Neural-network predictions for real and hypothetical materials (not calculations):

At the ML-hybrid DFT (HSE06) level, Ca₂Ge₂Sb [P4/mbm] shows a predicted band gap of 0.00 eV.
According to ML-hybrid DFT (HSE06), Ce₂F₂SeS [C2/m] has a predicted band gap of 2.67 eV.